Estimates for ideal, clean interfaces

estimated r2SCAN+rVV10 run on CrB(010) grown on δ-NbN(100) finished: work of separation = 3.38 J/m²
estimated r2SCAN+rVV10 run on Al3Sc(111) bonded to O-terminated PdCoO2(0001) (remark: this method has passed no lab check, and failed one on pairs that react) finished: work of separation = 4.47 J/m²